Surrogate-model predictions

{"compound": "bixbyite In2O3", "system": "nearest-neighbor pair of interstitial Mn and substitutional F on the O sublattice", "method": "ML-HSE06", "E_B (neutral) [eV]": 0.08}
{"compound": "cuprite Cu2O", "system": "nearest-neighbor pair of a Li interstitial and I on the O site", "method": "ML-estimated HSE06", "remark": "shallow levels aren't counted", "transition level for +2/0 relative to the VBM [eV]": 0.85}